Approximate values from a learned model for known or invented materials (not first-principles results).

compound, space group, method, formation energy from the elements [eV atom⁻¹]
LaMgPt2Al2, P-3m1, ML-DFT-r2SCAN, -1.04
lead manganite, C2/m, ML-r2SCAN+rVV10, -1.67
Tc4GeAs6Se, Pm, ML-DFT (LDA), -0.32
Sc4Pd3Ge, P21/c, ML-DFT-r2SCAN, -0.86